Machine-learning estimates for possibly hypothetical materials (not calculations):

| crystal | symmetry | system | functional | remark | result |
|---|---|---|---|---|---|
| 1L-MoTe2 supported on VSe2 | - | - | ML-r2SCAN+rVV10 | - | Wad (unrelaxed) 0.34 J/m^2 |
| crystalline Ti3W gate on amorphous Al2O3 | - | - | ML-DFT-r2SCAN | a learned potential made the glass; this method failed a lab check | effective work function of the metal on the dielectric 3.77 eV |
| amorphous tantalum niobium germanium oxide (Ta0.49Nb0.45Ge0.06O2.47) | - | - | ML-r2SCAN+rVV10 | a learned potential made the glass | energy of formation -2.86 eV atom⁻¹ |
| Zr10Ni7BW7N33 | Cc | - | ML-DFT-r2SCAN | - | electronic contribution to the dielectric constant from r2SCAN 10.4 |
| crystalline Ir3WN4 gate on amorphous HfO2 | - | - | ML-DFT-r2SCAN | a learned potential made the glass | W_sep (unrelaxed) 1.86 J/m^2 |
| Pt3Ga5Si | C2/c | platinum vacancy hopping, path: the easiest | ML-r2SCAN on a learned potential's paths | - | migration barrier 2.09 eV |
| Ti2Sb | I4/mmm | pair of Sb_Ti and Ti_Sb antisite defects, charge: 0 | ML-DFT-r2SCAN | - | antisite pair formation energy (nearby sites) 3.55 eV |
| PtO(SeO4) | P2_12_12_1 | (011)-oriented surface | ML-DFT-r2SCAN | - | ionization energy 7.79 eV |